platinum containing dissolved hydrogen at 600 kelvin by ML-r²SCAN → free energy of grain boundary segregation -0.14 eV
ruthenium containing dissolved gold at 600 kelvin by ML-r²SCAN → free energy of grain boundary segregation -0.70 eV
silver containing dissolved indium at 650 kelvin by ML-r²SCAN → free energy of grain boundary segregation -0.12 eV
iridium containing dissolved lithium at 400 kelvin by ML-r²SCAN → free energy of grain boundary segregation -0.41 eV
palladium containing dissolved gold at 550 kelvin by ML-r²SCAN → free energy of grain boundary segregation -0.16 eV
tungsten containing dissolved bismuth at 900 kelvin by ML-r²SCAN → free energy of grain boundary segregation -2.30 eV
copper containing dissolved gallium at 750 kelvin by ML-r²SCAN → free energy of grain boundary segregation -0.22 eV
Re in Ni at 900 K by ML-r²SCAN → free energy of grain boundary segregation -0.16 eV
tungsten containing dissolved iodine at 400 kelvin by ML-r²SCAN → free energy of grain boundary segregation -2.37 eV
rhodium containing dissolved oxygen at 900 kelvin by ML-r²SCAN → free energy of grain boundary segregation -1.11 eV
copper containing dissolved technetium at 650 kelvin by ML-r²SCAN → free energy of grain boundary segregation -0.30 eV
F in Mo at 550 K by ML-r²SCAN → free energy of grain boundary segregation -2.70 eV
molybdenum containing dissolved antimony at 900 kelvin by ML-r²SCAN → free energy of grain boundary segregation -1.08 eV
tungsten containing dissolved magnesium at 400 kelvin by ML-r²SCAN → free energy of grain boundary segregation -0.85 eV
N in Al at 450 K by ML-r²SCAN → free energy of grain boundary segregation -0.39 eV
aluminum containing dissolved barium at 800 kelvin by ML-r²SCAN → free energy of grain boundary segregation -2.21 eV
aluminum containing dissolved beryllium at 500 kelvin by ML-r²SCAN → free energy of grain boundary segregation -0.38 eV
palladium containing dissolved manganese at 700 kelvin by ML-r²SCAN → free energy of grain boundary segregation -0.01 eV
copper containing dissolved hydrogen at 700 kelvin by ML-r²SCAN → free energy of grain boundary segregation -0.20 eV
Ba in Ta at 600 K by ML-r²SCAN → free energy of grain boundary segregation -1.69 eV
As in hcp Co at 850 K by ML-r²SCAN → free energy of grain boundary segregation -0.48 eV
gold containing dissolved fluorine at 850 kelvin by ML-r²SCAN → free energy of grain boundary segregation -0.43 eV
Bi in Ru at 600 K by ML-r²SCAN → free energy of grain boundary segregation -1.05 eV
cobalt containing dissolved hafnium at 600 kelvin by ML-r²SCAN → free energy of grain boundary segregation -0.77 eV
Bi in Ti at 700 K by ML-r²SCAN → free energy of grain boundary segregation -0.38 eV
copper containing dissolved arsenic at 500 kelvin by ML-r²SCAN → free energy of grain boundary segregation -0.62 eV
copper containing dissolved technetium at 400 kelvin by ML-r²SCAN → free energy of grain boundary segregation -0.31 eV
iridium containing dissolved beryllium at 550 kelvin by ML-r²SCAN → free energy of grain boundary segregation -0.68 eV
copper containing dissolved sulfur at 750 kelvin by ML-r²SCAN → free energy of grain boundary segregation -0.95 eV
P in Ti at 650 K by ML-r²SCAN → free energy of grain boundary segregation -0.67 eV
copper containing dissolved bromine at 850 kelvin by ML-r²SCAN → free energy of grain boundary segregation -1.10 eV
aluminum containing dissolved iron at 700 kelvin by ML-r²SCAN → free energy of grain boundary segregation -0.35 eV